Estimates, from a fitted model

Columns: ML-estimated c-axis lattice constant [Angstrom]; ML-estimated Debye characteristic temperature [K]; ML-estimated formation energy [eV/atom]
tetragonal GaCu2 (No. 139) | 6.93 340 -0.11
hexagonal Cu6Eu(ClF6)2 (No. 174) | 7.14 280 -2.02
I4/mmm Ba3.2Sr0.8Ti3O10 | 15.03 420 -3.41
rhombohedral BaTi0.8Mn0.2O3 (No. 166) | 16.86 440 -3.25
trigonal Ge4FeO9 (No. 150) | 8.51 470 -1.86
rhombohedral TiCo0.07Ni0.93O3 (No. 148) | 13.62 600 -2.48
rhombohedral AgBe4As3 (No. 166) | 15.12 380 -0.24
R-3m NaMg4As3 | 14.77 320 -0.74
tetragonal Sr2MnGaO4.93F1.07 (No. 123) | 11.80 460 -2.76
R-3m Bi4Cl7 | 18.47 140 -0.85
R-3 KBF6 | 8.55 220 -2.48
P4/mmm Pd5SrSe | 7.10 250 -0.54
trigonal BaAlGe0.95Si0.05H (No. 156) | 5.40 310 -0.58
tetragonal HSnRe (No. 129) | 5.78 300 0.09
P43 PrTiH3SO7 | 9.53 390 -2.19
hexagonal TaAu2 (No. 194) | 4.792 240 -0.10
P63/mmc Ba6K2Cr2Ir2O17 | 16.65 280 -2.30
P-31c C6CdKLaN6 | 13.16 190 -0.18
trigonal YP2H3O8 (No. 164) | 7.53 430 -2.42
R-3 Tm6ClO12 | 9.35 390 -3.38
hexagonal La3AlFeSe7 (No. 173) | 6.05 220 -1.74
trigonal Ba3Ta2Cd0.92Ni0.08O9 (No. 164) | 6.91 360 -3.10
trigonal CaGa2Ge2 (No. 164) | 7.58 320 -0.39
hexagonal Zn3KO (No. 194) | 12.10 310 -0.78